Estimates from a network trained on simulations for known or invented materials (not first-principles results):

ML-r2SCAN with hybrid band edges predicts that a 1L-MoSe2 channel with an a-Ga2Zr2O7 dielectric (remark: a learned potential made the glass; this method failed a lab check) has an electron barrier of 1.10 eV.
ML-r2SCAN with HSE06 band edges gives an Ag-on-Sc antisite (Ag_Sc) in AgScSe2 (P-3m1, No. 164) (in the growth regime where the defect forms most readily) (remark: further charges may be stable) a formation energy with Fermi level in mid gap of 0.07 eV.
ML-DFT-r2SCAN predicts that crystalline Mo3RuN4 on amorphous HfO2 with 2 O/nm² between them (remark: a learned potential made the glass; this method failed a lab check) has an effective work function of 4.61 eV.
ML-DFT-r2SCAN gives the Al impurity in Ta at T = 550 K a free energy of segregation to grain boundaries of -0.62 eV.